Machine-learning estimates, not calculations

Compound  Symmetry  System  Theory  Result
monoclinic HfO2  P21/c  B on Hf's site next to Be on Hf's site  surrogate DFT-HSE06  E<sub>b</sub> (isolated defects minus complex) for (B<sub>Hf</sub>–Be<sub>Hf</sub>)<sup>0</sup> formed from B<sub>Hf</sub><sup>0</sup> + Be<sub>Hf</sub><sup>0</sup> 1.52 eV
α-quartz SiO<sub>2</sub>  P3<sub>2</sub>21  As–Se defect pair (As<sub>Si</sub>–Se<sub>O</sub>)  ML-predicted DFT-HSE06  E<sub>b</sub> (isolated defects minus complex) for neutral pair from neutral constituents 1.1 eV
4H-SiC  -  P–Zn defect pair (P<sub>Si</sub>–Zn<sub>C</sub>)  ML-DFT-HSE06  E<sub>b</sub> (isolated defects minus complex) for Fermi energy at mid-gap 1.74 eV
beta-Ga<sub>2</sub>O<sub>3</sub>  -  Ca–Cu defect pair (Ca<sub>Ga</sub>–Cu<sub>i</sub>)  ML-DFT-HSE06  E<sub>b</sub> (isolated defects minus complex) for (Ca<sub>Ga</sub>–Cu<sub>i</sub>)<sup>+2</sup> formed from Ca<sub>Ga</sub><sup>0</sup> + Cu<sub>i</sub><sup>+2</sup> 0.53 eV